## AlF3 (01−12) with a Li (110) overlayer
ML-r2SCAN+rVV10 results
remark: this method failed a lab check
interfacial work of separation: 1.02 J m⁻²

## P4/nmm SrHBr(001) on P42/mnm MgF2(110)
ML-r2SCAN+rVV10 with HSE06 band edges results
valence band lineup (SrHBr measured from MgF2): 4.49 eV

## non-crystalline zirconium lanthanum lead oxide (Zr0.62La0.22Pb0.16O1.73)
ML-r2SCAN+rVV10 results
remark: a learned potential made the glass
density ρ: 6.14 g/cm^3

## CoMnGe2 in Amm2
ML-DFT (r2SCAN) results
predicted bandgap energy: 0.00 eV

## Ga3ZnON3 in P1, Al-on-Zn substitution
ML-hybrid DFT (HSE06) results
remark: further charges may be stable
donor level (1+/0) above E_v: 2.61 eV

## (001) AlZr3S surface in Imm2
ML-DFT (r2SCAN) results
work function: 3.52 eV

## RhPdZn14O32 in R3m
ML-DFT (r2SCAN) results
predicted bandgap energy: 0.06 eV

## orthorhombic BaSiO3 (001)/orthorhombic Sb2Se3 (100) heterostructure
ML-r2SCAN+rVV10 with HSE06 band edges results
valence band lineup (BaSiO3 measured from Sb2Se3): -1.75 eV

## Ga7YN8 in Cm, Y vacancy defect
ML-r2SCAN with HSE06 band edges results
remark: further charges may be stable
acceptor level (0/1-) above E_v: 1.80 eV

## Ba3Ni3W4Se11S3 in P-1
ML-r2SCAN+rVV10 results
average electron effective mass: 3.3 m_e

## PbSn0.5Ti0.5O3/SrTiO3 on CaZrO3(001)
an ML model of a dielectric-dependent hybrid with spin–orbit coupling results
remark: this method failed a lab check
valence band lineup (PbSn0.5Ti0.5O3 measured from SrTiO3): 0.49 eV

## (100) HfGa4O8 surface in C2/m, from the bulk band edges
ML-DFT (r2SCAN) results
ionization energy: 7.68 eV